Estimated by a model fitted to DFT

{"compound": "GaSb", "system": "Nb in interstitial configuration with charge 0, zinc-blende", "method": "surrogate r2SCAN", "migration energy [eV]": 1.32}
{"compound": "SiC", "space_group": "F-43m", "system": "0 state of the Bi_C-V_C pair, 3C", "method": "ML-predicted r2SCAN", "migration enthalpy [eV]": 6.13}
{"compound": "ZrO2", "space_group": "P42/nmc", "system": "vacancy-mediated Sc diffusion, tetragonal, on Zr's site, paired with a vacancy of Zr, charge -5", "method": "surrogate HSE06", "kinetic barrier to long-range diffusion [eV]": 3.02}
{"compound": "LaAlO3", "space_group": "R-3c", "system": "interstitial N diffusion, rhombohedral, charge -3", "method": "estimated HSE06", "migration energy [eV]": 1.76}